compound  symmetry  system  functional  result
Ta5S8  P63/mmc  (10-13) surface  ML-r²SCAN  workfunction 4.5 eV
VWRuPt  Pmmm  -  ML-r²SCAN  Drude plasma frequency 6.4 eV